Machine-learning estimates, not calculations

Task: estimate the surrogate r2SCAN+rVV10 result for Fm-3m HfC(100) on Fd-3m ZnAl2S4(100) (remark: this method failed a lab check: work of separation).
Answer: work of separation 0.8 J/m²

Task: estimate the surrogate r2SCAN+rVV10 result for CaBr2 (010) covered by SrGa4 (103) (remark: this method failed a lab check: work of separation).
Answer: work of separation 0.4 J/m²

Q: What does surrogate r2SCAN+rVV10 give for a film of Cu3Au (111) on YB6 (111) (remark: this method has passed no lab check, and failed one on pairs that react)?
A: The work of separation is 1.9 J/m².

Q: What does surrogate r2SCAN+rVV10 give for ZnRh2O4 (100) covered by ErSb (100) (remark: this method failed a lab check: work of separation)?
A: The work of separation is 3.2 J/m².

Q: What does surrogate r2SCAN+rVV10 give for AgGaSe2 (103) covered by cubic CdSe (110)?
A: The work of separation is 0.4 J/m².

Q: What does surrogate r2SCAN+rVV10 give for BaPd (111) covered by Ru (10-11)?
A: The work of separation is 2.7 J/m².

Task: estimate the surrogate r2SCAN+rVV10 result for La2O2S (01-11) covered by CoSi2 (110) (remark: this method failed a lab check: work of separation).
Answer: work of separation 1.1 J/m²

Q: What does surrogate r2SCAN+rVV10 give for P42/mnm TaO2(101) on Im-3m W(110)?
A: The work of separation is 3.7 J/m².

Q: What does surrogate r2SCAN+rVV10 give for hexagonal YSi2 (11-20) covered by LaRh (010)?
A: The work of separation is 1.9 J/m².

Q: What does surrogate r2SCAN+rVV10 give for ErMg (111) covered by Re (10-11)?
A: The work of separation is 3.6 J/m².

Task: estimate the surrogate r2SCAN+rVV10 result for Os (10-11) covered by WC (11-20).
Answer: work of separation 6.4 J/m²

Task: estimate the surrogate r2SCAN+rVV10 result for V3Sb (100) covered by HoMg (100).
Answer: work of separation 2.8 J/m²